Estimated by a model fitted to DFT

We ran ML-estimated HSE06 on Cl at a site normally held by O adjacent to Lu at a site normally held by Al in α-Al2O3 and found that its fixed-charge binding energy (q = +2) is 0.22 eV.
When a complex of Zn substituting for Si and a Si vacancy in HfSiO4 (I41/amd) is calculated with ML-HSE06 (remark: shallow levels aren't counted), the ε(-1/-2) − E_V is 2.06 eV.
We ran ML-HSE06 on one Si atom in place of a host C atom and the C_i defect side by side in diamond (C) and found that its pair binding energy for a Fermi level at mid-gap is 1.21 eV.
When the C_N-Co_i pair in wurtzite AlN (P63mc) is calculated with ML-HSE06, the fixed-charge binding energy for C_N(-1) + Co_i(+1) → C_N–Co_i(0) is 1.2 eV.
When the Se_S-Fe_i complex in 2H-WS2 (P63/mmc) is calculated with surrogate HSE06 (remark: shallow levels aren't counted), the transition level above valence band (+1/0) is 1.22 eV.
We ran ML-estimated HSE06 on a complex of Ba at a site normally held by Hf and one Fe atom in place of a host Hf atom at nearest-neighbour separation in m-HfO2 and found that its binding energy of the 0 complex is 1.2 eV.
We ran ML-predicted HSE06 on a nearest-neighbor pair of a Ni_i interstitial and Hf substituting for Ga in zinc-blende GaAs and found that its charge-neutral pair binding energy is 0.14 eV.
When a nearest-neighbor pair of sodium in place of one gallium atom and substitutional lithium on the gallium sublattice in beta-Ga2O3 (C2/m) is calculated with ML-estimated HSE06 (remark: shallow levels aren't counted), the energy of the -3/-4 transition above the valence band top is 2.99 eV.
We ran ML-predicted HSE06 on a vacancy of O next to interstitial K in MgO (Fm-3m) and found that its equilibrium binding energy at the valence band's top is -0.62 eV.
When substitutional Te on the Si sublattice beside substitutional Cl on the Si sublattice in 4H-SiC is calculated with ML-estimated HSE06, the fixed-charge binding energy for Cl_Si(+2) + Te_Si(+2) → Cl_Si–Te_Si(+4) is -1.42 eV.
When Ag on Si's site next to As on Si's site in diamond cubic Si (Fd-3m) is calculated with ML-predicted HSE06, the energy lowering upon pairing, Ag_Si(-1) + As_Si(+1) → Ag_Si–As_Si(0) is 1.06 eV.
When interstitial Ni beside Ge replacing an Y atom in bixbyite Y2O3 is calculated with ML-estimated HSE06 (remark: shallow levels aren't counted), the transition level for +2/+1 relative to the VBM is 2.62 eV.
When the nearest-neighbour configuration of an interstitial Li atom and Ca occupying one Cu site in cuprite Cu2O is calculated with surrogate HSE06, the energy released by the reaction Ca_Cu(-1) + Li_i(+1) → Ca_Cu–Li_i(0) is 0.95 eV.
When the Hf_Zr substitutional defect immediately neighbouring Ga on the O sublattice in monoclinic ZrO2 is calculated with estimated HSE06, the defect-pair binding energy for Ga_O(+5) + Hf_Zr(0) → Ga_O–Hf_Zr(+5) is 0.14 eV.
When a complex of an Al atom occupying a Ga site and a H atom at an interstitial site in In0.5Ga0.5As, with In and Ga in alternate (001) planes (the real alloy is mostly random) is calculated with ML-predicted HSE06, the binding energy for all-neutral constituents is 0.06 eV.
When the V_O defect in the first coordination shell of P on the O sublattice in wurtzite BeO is calculated with ML-HSE06, the charge-conserving binding energy for P_O(-1) + v_O(+2) → P_O–v_O(+1) is 2.71 eV.
We ran surrogate HSE06 on the first-neighbour pair formed by the Zr-on-Cd substitution and the Br-on-Te substitution in cubic CdTe (remark: shallow levels aren't counted) and found that its energy of the +3/+1 transition above the valence band top is 0.94 eV.
We ran ML-estimated HSE06 on the In-on-Ge substitution directly beside an interstitial Cr atom in diamond-cubic Ge (Fd-3m) and found that its reaction energy gain for In_Ge(-1) + Cr_i(+2) → In_Ge–Cr_i(+1) is 0.82 eV.
We ran ML-HSE06 on one Se atom in place of a host O atom and B substituting for In side by side in bixbyite In2O3 and found that its binding energy of the +4 complex is 2.21 eV.
We ran ML-predicted r2SCAN on vacancy-mediated Se_O (V_O partner) with charge 0 in TiO2 (I41/amd) (anatase) and found that its migration enthalpy is 2.85 eV.
When I on O's site next to a vacancy of O in bixbyite Sc2O3 is calculated with estimated HSE06 (remark: shallow levels aren't counted), the (+5/+3) level measured from the valence band maximum is 0.09 eV.
We ran ML-estimated HSE06 on Cu at an interstitial site in the first coordination shell of the C_i defect in HfZrO4 (Pc) (an ordered alloy) and found that its neutral-state association energy is 2.1 eV.
We ran surrogate HSE06 on a complex of an interstitial N atom and the S-on-O substitution at nearest-neighbour separation in rhombohedral LaAlO3 (remark: shallow levels aren't counted) and found that its transition level above valence band (+5/+4) is 0.9 eV.
When Cl occupying one N site immediately neighbouring Ge occupying one Ga site in wurtzite GaN is calculated with ML-estimated HSE06, the binding energy in the neutral charge state is 0.55 eV.
When the As_Ce-Y_Ce pair in ceria (CeO2) (Fm-3m) is calculated with ML-estimated HSE06, the neutral-state association energy is 2.57 eV.
We ran ML-predicted HSE06 on the first-neighbour pair formed by one Cl atom in an interstitial position and substitutional W on the B site in cubic BAs (remark: shallow levels aren't counted) and found that its transition level below conduction band (0/-1) is 0.14 eV.
We ran ML-HSE06 on the O_N-Ti_Si complex in sinoite (Si2N2O) (remark: shallow levels aren't counted) and found that its transition level above valence band (-1/-2) is 6 eV.
We ran surrogate HSE06 on the Ba_In-C_P pair in zinc-blende InP and found that its binding energy evaluated at the conduction band's bottom is -0.13 eV.
We ran surrogate HSE06 on a Hf atom occupying a Si site next to a Na atom at an interstitial site in β-Si3N4 (P63/m) (remark: shallow levels aren't counted) and found that its ε(-2/-3) measured down from the conduction band edge is 0.16 eV.
We ran estimated HSE06 on the Ag_Ga substitutional defect as a nearest neighbour of Mg occupying one Ga site in zinc-blende GaP (F-43m) and found that its binding energy (positive if they attract) (Ag_Ga(-1) + Mg_Ga(-1) → Ag_Ga–Mg_Ga(-2)) is -0.16 eV.
We ran ML-estimated r2SCAN on Ti_Al + V_Al complex in Al (Fm-3m) (fcc) and found that its migration energy is 1.58 eV.
When the 1NN complex of a vacancy on the Zn sublattice with the Hf-on-Zn substitution in crystalline InGaZnO4, with Ga and Zn ordered in rows is calculated with ML-estimated HSE06, the binding energy, neutral complex from neutral partners is 5.44 eV.